# Machine-learning estimates for known or invented materials (not simulated directly)

ML-r²SCAN run on triclinic GeTi16Se24 in P-1, no. 2 finished: predicted band gap = 0.00 eV